At the ML-HSE level, SrTb2Te4 [Pnma] shows a refractive index of 2.73. At the ML-r2SCAN and r2SCAN+rVV10 level, FeSn3Se4 [P-62m] shows a refractive index of 4.15. According to ML-HSE, BaCaCuO3 [C2/m] has a refractive index of 2.09. According to ML-r²SCAN, Ca16GaFe7Br8O24 [Amm2] has a refractive index of 2.04. According to ML-r2SCANh, of the electrons alone, at long wavelengths, RbK2YbV2O8 [P-3m1] has a refractive index of 1.75. At the ML-r2SCAN+U, of the electrons alone, at long wavelengths level, Sm4MoRh4W3O24 [P2_1/c] shows a refractive index of 2.54. According to ML-PBEsol+U, Sr3ZnPtO6 [C2/c] has a refractive index of 2.16. At the ML-r2SCAN and r2SCAN+rVV10 level, MgYCuSe3 [Cmcm] shows a refractive index of 2.76. At the ML-r2SCAN and HSE06 level, CaIrSbSe6 [P-1] shows a refractive index of 3.23. At the ML-r²SCAN level, BaZn2WO6 [R3] shows a refractive index of 2.08. At the ML-r2SCANh, of the electrons alone, at long wavelengths level, CaC2N4H2 [C2/c] shows a refractive index of 1.71. At the ML-r2SCAN+U and HSE06 level, SbCoO(PO4) [P2_1/c] shows a refractive index of 1.87. According to ML-r²SCAN, Ba2Hf3S8 [R-3m] has a refractive index of 2.41. According to ML-HSE06, of the electrons alone, at long wavelengths, Mn3O(LuO4)2 [Cmcm] has a refractive index of 2.56. At the ML-r2SCAN and r2SCAN+rVV10 level, Na2SnAs2S6 [P-3] shows a refractive index of 2.45. According to ML-HSE, NiFe2SnO6 [P1] has a refractive index of 2.24. According to ML-HSE, Ti2SnO6 [C2/m] has a refractive index of 2.22. According to ML-HSE, Cs2Tl2NiGeF8 [P4/mmm] has a refractive index of 1.73. According to ML-r²SCAN, Rb2SiF6 [Fm-3m] has a refractive index of 1.367. At the ML-PBEsol+U level, BaCr2VO6 [Cmcm] shows a refractive index of 2.22. According to ML-r2SCAN and r2SCAN+rVV10, C4H14F5Te2Sc [Ibam] has a refractive index of 1.71. According to ML-HSE, Hg(NH2)Cl [Pmma] has a refractive index of 1.85. At the ML-HSE level, Bi2MgTiO6 [R3] shows a refractive index of 2.31. According to ML-r²SCAN, NaLa(CN2)2 [P2_1/m] has a refractive index of 1.94. At the ML-r2SCAN and HSE06 level, NaAsO2NH [R-3] shows a refractive index of 1.642. At the ML-r2SCAN and HSE06 level, Na2Sr2LaF11 [C2/c] shows a refractive index of 1.513. At the ML-HSE level, Rb2TiMo3O12 [C2] shows a refractive index of 1.81. At the ML-r2SCAN and r2SCAN+rVV10 level, HgZnTeSe [Cc] shows a refractive index of 3.13. At the ML-HSE level, Ra4LaTiNb3O15 [P3m1] shows a refractive index of 2.15. According to ML-HSE, NH4AsS2 [P21/c] has a refractive index of 2.19. At the ML-r2SCAN+U, of the electrons alone, at long wavelengths level, NaRaCoF6 [Pna2_1] shows a refractive index of 1.561. According to ML-HSE, CsFe(HPO4)F2 [C222_1] has a refractive index of 1.624.